Approximate values from a learned model (not calculations).

With an ML model of a dielectric-dependent hybrid + SOC, we obtain for a Sr0.5Ca0.5SnO3/CsNbO3 heterostructure grown on PbHfO3(001) (remark: this method failed a lab check) a valence band step from CsNbO3 to Sr0.5Ca0.5SnO3 of -0.8 eV.
With ML-r2SCAN meta-GGA, we obtain for the PtSi/6H-SiC(000-1) metal-semiconductor junction an interfacial energy of 1.3 J/m².
With ML-r2SCAN meta-GGA, we obtain for potassium manganese thorium selenide (K2MnThSe4) [I4/mcm] a G of 17 GPa.
With ML-r²SCAN+rVV10, we obtain for a neutral O-site vacancy in Pa2OBr8 [R3] (O-rich conditions) an energy of formation of 5.6 eV.
With ML-r²SCAN+rVV10 with HSE06 band edges, we obtain for Im-3m Fe(100) on P2/c GdTaO4(11-1), fit 4 (remark: this method failed a lab check; 4f levels left out) an electron barrier height of 1.3 eV.
With ML-HSE06 hybrid DFT, we obtain for the (1 1 0) surface of barium gallium nitride (Ba3Ga2N4) [C2/c] (from the bulk band edges) an IP of 2.4 eV.
With ML-r2SCAN meta-GGA, we obtain for the (1 1 6) surface of MnPd5In2 intermetallic [I4/mmm] a specific surface energy of 1.4 J/m².
With ML-r2SCAN meta-GGA, we obtain for Ca3Si10GeAs4P14 [P-1] an average linear thermal expansivity at T = 300 K of 8 ×10⁻⁶ K⁻¹.